Estimated by a model fitted to DFT

W₅Si₃(100)/NiB(111); estimated r²SCAN+rVV10; work of separation (WoS) 2.79 J m-2
Pm-3m ErMg(100) on Fm-3m PaAs(100); estimated r²SCAN+rVV10; work of separation (WoS) 2.27 J m-2
NdSb(100)/Ti₆O(0001); estimated r²SCAN+rVV10; work of separation (WoS) 2.27 J m-2
Ti(101̄1)/ZnIn₂Se₄(100); estimated r²SCAN+rVV10 (remark: this method failed a lab check: work of separation); work of separation (WoS) 2.36 J m-2
Sr₂Ru₃O₁₀(101̄)/NbRh₃(100); estimated r²SCAN+rVV10; work of separation (WoS) 4.55 J m-2
Cs(110)/cubic C(110); estimated r²SCAN+rVV10 (remark: this method failed a lab check: work of separation); work of separation (WoS) 1.13 J m-2
Cmcm CaAg(001) on Pnma IrGe(011); estimated r²SCAN+rVV10; work of separation (WoS) 2.43 J m-2
Mg₄Nb₂O₉(0001)/Ba₅Nb₄O₁₅(0001); estimated r²SCAN+rVV10; work of separation (WoS) 1.53 J m-2